According to an ML model of the study of a defect (r2SCAN+rVV10, against HSE06's band edges), the Ti_Sn defect in Sn3O4 (P21/c) (remark: further charges may be stable) has a mid-gap defect formation energy in the most favourable chemical-potential limit of 0.5 eV.

According to ML-r2SCAN with HSE06 band edges, the Cl_O defect in CsK2Ho(PO4)2 (P-3m1) (in the growth regime where the defect forms most readily) (remark: further charges may be stable) has a formation energy (E_F = E_g/2) of 2.0 eV.